Approximate values from a learned model for real and hypothetical materials (not simulated directly)

ML-r²SCAN run on Cs2Li9Sm9Hg2Sb14 (P-1), T = 300 K finished: median speed (heat carriers) = 1.66 km/s
ML-r2SCAN + spin-orbit coupling run on Na3YSc2Se6 (C2/m) finished: r2SCAN gap with the coupling = 1.73 eV
ML-r2SCAN+rVV10 run on Cd2AuAlS4 (I-42m), at 300 K finished: lattice thermal diffusivity = 0.45 mm²/s
ML-r²SCAN run on Mg5CuO6 (C2/m) finished: isochoric specific heat at 298 K = 0.810 J/(g K)